- La₂Ag₆Zn (#164): ML-r²SCAN average imaginary part of the interband relative permittivity (800–2500 nm) 44.6
- Fe₅Al₄Ge (#166): ML-r²SCAN volume per atom 12.6 Å³ per atom
- cubic LaB₆(111) on a fcc Rh(111) substrate: ML-r2SCAN+rVV10 contact potential difference (CPD) -1.33 eV
- CuVAs₂O₈ (110) surface (#14): ML-r2SCAN+U isotropic surface stress f (tensile positive) 0.45 N/m
- BeF2 (Ibam): ML-r2SCAN+rVV10 bulk modulus of elasticity 17 GPa
- MnAl14Ge (C2/m): ML-r²SCAN figure of merit ρ0λ 13.3 ×10⁻¹⁶ Ω m²
- BaZnIn₂Pd (#44): ML-r²SCAN formation energy with SOC -0.51 eV atom⁻¹
- Ba5Ca9Cu6Ge10 (P1): ML-r²SCAN elastic constant C66 25.6 GPa
- Ca₃Ir₂Cu₂As₄ (#71): ML-r²SCAN (remark: probably metallic, and in good metals electrons carry most of the heat) minimum lattice thermal conductivity 0.729 W/(m K)
- KBr(110)/Au(111) interface: ML-r2SCAN+rVV10 interfacial separation 2.95 Å
- MnPdCu₂ (#123): ML-r²SCAN best-axis ρλ 12.9 ×10⁻¹⁶ Ω m²
- La₂Rh₄CuZn₃ (#115): ML-r²SCAN interband imaginary permittivity ε″ at 1 eV 38.6
- Ba₂HI₂Cl (#115): ML-r2SCAN+rVV10 hole effective mass along [001] 2.57 m_e
- ZrTa₄Nb (#164): ML-r²SCAN reflectance at 450 nm 40.5 %
- Sr₂Ge₂CuMnO₆ (#30): ML-r2SCAN+U shifted to the HSE06 gap energy at which direct absorption first reaches 1 per micrometre 2.75 eV
- Rh(111) on B-ended Ta2B(001) (CuAl2 structure): ML-r2SCAN+rVV10 (remark: this method failed a lab check) work of adhesion (capped at twice the metal surface energy) 5.5 J m-2
- cadmium iodide (CdI₂) (#156): ML-r2SCAN+rVV10 and r2SCAN polaron-renormalised hole mass 2.30 m_e
- ZnGe8N10 (R-3): ML-r2SCAN shifted to the HSE06 gap refractive index in the long-wavelength limit 2.26
- ZnPtSO₆ (#102): ML-r²SCAN pressure derivative of the band gap 24 meV/GPa
- PtPbIn4 (P4/mmm): ML-r²SCAN LSPR quality factor −ε′/ε″ (λ = 633 nm) 0.46
- Al₁₀SiNi₁₁Pd₇ (#74): ML-r²SCAN (remark: probably metallic, and in good metals electrons carry most of the heat) minimum lattice thermal conductivity 1.20 W/(m K)
- Y₂PdZn₃Ag₄ (#115): ML-r²SCAN elastic constant C12 85 GPa
- SrCa₇O₈ (#164), at T = 300 K: ML-r²SCAN volumetric heat capacity at constant volume 2.49 MJ/(m³ K)
- barium stannate (BaSnO₃) (#62), (101) face: ML-r²SCAN estimated Eg,surf 1.83 eV